Surrogate-model predictions

ML-estimated r²SCAN+rVV10 gives a Ti6O(10-10)/CrB(021) stack a work of separation (WoS) of 6.27 J/m2.

ML-estimated r²SCAN+rVV10 gives a Ba2CaWO6(101)/cubic CdS(110) stack a work of separation (WoS) of 0.89 J/m2.

ML-estimated r²SCAN+rVV10 gives a CuSe2(010)/Bi(01-12) stack a work of separation (WoS) of 0.42 J/m2.

ML-estimated r²SCAN+rVV10 gives a CsCuO(110)/RuSb2(010) stack a work of separation (WoS) of 0.5 J/m2.

ML-estimated r²SCAN+rVV10 predicts that a CuGaS2(110)/CsAuCl3(112) stack has a work of separation (WoS) of 0.43 J/m2.

ML-estimated r²SCAN+rVV10 gives a NiAl(110)/Ca3WO6(010) stack (remark: this method failed a lab check: work of separation) a work of separation (WoS) of 1.37 J/m2.

ML-estimated r²SCAN+rVV10 predicts that Pmmn CuTe(001) on P63/mmc MnTe(10-10) (remark: this method failed a lab check: work of separation) has a work of separation (WoS) of 0.38 J/m2.

ML-estimated r²SCAN+rVV10 gives a NiTe2(0001)/Pd3Sn(111) stack a work of separation (WoS) of 1.45 J/m2.

ML-estimated r²SCAN+rVV10 gives a LaMg2(111)/RuAs2(010) stack (remark: this method failed a lab check: work of separation) a work of separation (WoS) of 2.76 J/m2.

ML-estimated r²SCAN+rVV10 predicts that a Ti6Ge5(110)/V2C(110) stack has a work of separation (WoS) of 4.39 J/m2.

ML-estimated r²SCAN+rVV10 gives Pm-3m Sc3InN(100) on P42/mnm MoO2(001) a work of separation (WoS) of 3.06 J/m2.

ML-estimated r²SCAN+rVV10 predicts that Pt(111) on Ga2O3(0001) (corundum structure) (remark: this method failed a lab check: a work of adhesion's change between two substrates) has an interfacial cleavage energy of 1.23 J/m2.

ML-estimated r²SCAN+rVV10 predicts that a NiAl(110)/ZnO(11−20) stack (remark: this method failed a lab check: a work of adhesion's change between two substrates) has an interfacial cleavage energy of 1.52 J/m2.

ML-estimated r²SCAN+rVV10 gives Pnma PtSi(100) on F-43m SiC(111)A (remark: this method failed a lab check: work of separation) a work of separation (WoS) of 3.93 J/m2.

ML-estimated r²SCAN+rVV10 gives F-43m AlSb(111)A on P63mc CdSe(0001)B a work of separation (WoS) of 1.67 J/m2.

ML-estimated r²SCAN+rVV10 predicts that a Mg3NF3(100)/KBr(100) stack has a work of separation (WoS) of 0.34 J/m2.

ML-estimated r²SCAN+rVV10 gives a NiMnSb(110)/CdGeAs2(101) stack (remark: this method failed a lab check: work of separation) a work of separation (WoS) of 1.33 J/m2.

ML-estimated r²SCAN+rVV10 predicts that Ni(001) on CaMoO4(112) (scheelite structure) (remark: this method failed a lab check: a work of adhesion's change between two substrates) has an interfacial cleavage energy of 1.18 J/m2.

ML-estimated r²SCAN+rVV10 gives Co(0001) on TiSi2(010) (C54 structure) (remark: this method has passed no lab check, and failed one on pairs that react) an interfacial cleavage energy of 3.82 J/m2.

ML-estimated r²SCAN+rVV10 predicts that an Au(001)/Sr2TiO4(001) stack (remark: this method failed a lab check: a work of adhesion's change between two substrates) has an interfacial cleavage energy of 0.87 J/m2.

ML-estimated r²SCAN+rVV10 predicts that a HfN(100)/HfO2(001) [Pbca] stack (remark: this method failed a lab check: work of separation) has a work of separation (WoS) of 2.1 J/m2.

ML-estimated r²SCAN+rVV10 gives a Pd2Si(10-10)/BaH2(011) stack (remark: this method failed a lab check: work of separation) a work of separation (WoS) of 1.62 J/m2.

ML-estimated r²SCAN+rVV10 gives a V(100)/V3Sb(100) stack a work of separation (WoS) of 4.44 J/m2.

ML-estimated r²SCAN+rVV10 gives Pm-3n V3Ge(100) on P4/mmm PdHg(101) a work of separation (WoS) of 2.6 J/m2.

ML-estimated r²SCAN+rVV10 predicts that a BaSe(100)/Ag2SiS3(001) stack has a work of separation (WoS) of 0.75 J/m2.

ML-estimated r²SCAN+rVV10 gives Pm-3m SrHg(110) on P63/mcm Hf5Si3(10-10) a work of separation (WoS) of 2.19 J/m2.

ML-estimated r²SCAN+rVV10 predicts that a ZrS(001)/hexagonal La(0001) stack has a work of separation (WoS) of 1.48 J/m2.

ML-estimated r²SCAN+rVV10 gives a Ta3Al2C(100)/BeS(110) stack (remark: this method failed a lab check: work of separation) a work of separation (WoS) of 1.32 J/m2.

ML-estimated r²SCAN+rVV10 predicts that a LiPd(0001)/CuAl(10-1) stack has a work of separation (WoS) of 3.2 J/m2.

ML-estimated r²SCAN+rVV10 predicts that a PtAs2(100)/PrOBr(001) stack has a work of separation (WoS) of 0.58 J/m2.

ML-estimated r²SCAN+rVV10 gives Mo(110) on NiSi2(111) (fluorite structure) (remark: this method has passed no lab check, and failed one on pairs that react) an interfacial cleavage energy of 3.87 J/m2.

ML-estimated r²SCAN+rVV10 predicts that a LaPb3(100)/ThSiO4(110) stack (remark: this method failed a lab check: work of separation) has a work of separation (WoS) of 0.95 J/m2.